Surrogate-model predictions

Calculations on Mo on Hf's site next to interstitial Cr in monoclinic HfO2 (P21/c) with estimated hybrid DFT (HSE06) (remark: shallow levels aren't counted) yield a transition level above valence band (+5/+4) of 1.61 eV. With ML-estimated hybrid DFT (HSE06), we obtain for the complex formed by a substitutional S impurity and the vanadium interstitial in diamond cubic elemental silicon (Fd-3m) (remark: shallow levels aren't counted) a transition level above valence band (+2/+1) of 0.04 eV. With estimated hybrid DFT (HSE06), we obtain for the complex formed by N replacing O and Re replacing Ti in rutile titania (P4_2/mnm) (remark: shallow levels aren't counted) a transition level above valence band (+2/+1) of 2.16 eV. With ML-hybrid DFT (HSE06), we obtain for the complex formed by a substitutional Sb impurity and the H interstitial in diamond (carbon) (remark: shallow levels aren't counted) a transition level above valence band (+2/+1) of 1.13 eV. With ML-predicted hybrid DFT (HSE06), we obtain for interstitial Cu next to interstitial N in h-BN (P63/mmc) (remark: shallow levels aren't counted) a transition level above valence band (0/-1) of 3.62 eV. With ML-hybrid DFT (HSE06), we obtain for Ga on N's site next to Na on Si's site in β-Si3N4 (P63/m) (remark: shallow levels aren't counted) a transition level above valence band (-1/-2) of 3.56 eV. With ML-predicted hybrid DFT (HSE06), we obtain for the complex formed by the Cu interstitial and interstitial O in bixbyite indium sesquioxide (remark: shallow levels aren't counted) a transition level above valence band (0/-1) of 2.38 eV. With estimated hybrid DFT (HSE06), we obtain for the complex formed by P replacing O and S replacing O in monoclinic gallia (remark: shallow levels aren't counted) a transition level above valence band (+3/+1) of 1.67 eV. Calculations on the complex formed by P replacing O and Sb replacing Y in cubic yttrium(III) oxide with ML-predicted hybrid DFT (HSE06) (remark: shallow levels aren't counted) yield a transition level above valence band (+5/+3) of 1.74 eV. Calculations on the complex formed by Ta replacing Al and Zn replacing Al in α-aluminium oxide with ML-estimated hybrid DFT (HSE06) (remark: shallow levels aren't counted) yield a transition level above valence band (-1/-2) of 7.69 eV. Calculations on the complex formed by As replacing N and Zr replacing Al in wurtzite aluminium nitride (P6_3mc) with ML-estimated hybrid DFT (HSE06) (remark: shallow levels aren't counted) yield a transition level above valence band (0/-1) of 4.97 eV. Calculations on Si on In's site next to interstitial Mn in zinc-blende InP (F-43m) with ML-predicted hybrid DFT (HSE06) (remark: shallow levels aren't counted) yield a transition level above valence band (+2/+1) of 0.69 eV. Calculations on the complex formed by C replacing Se and Cu replacing W in 2H-tungsten(IV) selenide (P6_3/mmc) with estimated hybrid DFT (HSE06) (remark: shallow levels aren't counted) yield a transition level above valence band (-1/-2) of 0.97 eV. With estimated hybrid DFT (HSE06), we obtain for Cd on Si's site next to interstitial Mn in zinc-blende SiGe (F-43m) (an ordered alloy) (remark: shallow levels aren't counted) a transition level above valence band (0/-1) of 0.78 eV. Calculations on O on N's site next to a vacancy of O in Si2N2O (Cmc21) with ML-hybrid DFT (HSE06) (remark: shallow levels aren't counted) yield a transition level above valence band (-2/-3) of 6.33 eV. Calculations on the complex formed by La replacing Zn and a missing O atom in zincite (zinc(II) oxide) with ML-estimated hybrid DFT (HSE06) (remark: shallow levels aren't counted) yield a transition level above valence band (+3/+1) of 1.12 eV. With ML-predicted hybrid DFT (HSE06), we obtain for the complex formed by In replacing Al and Mo replacing La in rhombohedral lanthanum aluminum oxide (remark: shallow levels aren't counted) a transition level above valence band (0/-1) of 4.63 eV. With ML-estimated hybrid DFT (HSE06), we obtain for Li on Zn's site next to Se on O's site in InGaZnO4 (P2/m) (an ordered alloy) (remark: shallow levels aren't counted) a transition level above valence band (+1/0) of 1.38 eV. Calculations on the complex formed by Si replacing Sn and the C interstitial in alpha-stannous oxide with surrogate hybrid DFT (HSE06) (remark: shallow levels aren't counted) yield a transition level above valence band (+2/0) of 0.53 eV. Calculations on Al on C's site next to In on C's site in 4H-SiC (P63mc) with ML-predicted hybrid DFT (HSE06) (remark: shallow levels aren't counted) yield a transition level above valence band (0/-1) of 1.89 eV. With ML-predicted hybrid DFT (HSE06), we obtain for the complex formed by Ti replacing Ca and a missing F atom in cubic calcium difluoride (remark: shallow levels aren't counted) a transition level above valence band (-1/-2) of 9.38 eV. With surrogate hybrid DFT (HSE06), we obtain for Ge on Zr's site next to Y on Hf's site in HfZrO4 (Pc) (an ordered alloy) (remark: shallow levels aren't counted) a transition level above valence band (-1/-3) of 4.36 eV. Calculations on the complex formed by O replacing As and Y replacing Ga in zinc-blende gallium(III) arsenide with ML-hybrid DFT (HSE06) (remark: shallow levels aren't counted) yield a transition level above valence band (+1/-1) of 0.89 eV. With estimated hybrid DFT (HSE06), we obtain for the complex formed by Sr replacing Mo and a missing Mo atom in molybdenite (molybdenum(IV) sulfide) (P6_3/mmc) (remark: shallow levels aren't counted) a transition level above valence band (0/-1) of 0.36 eV.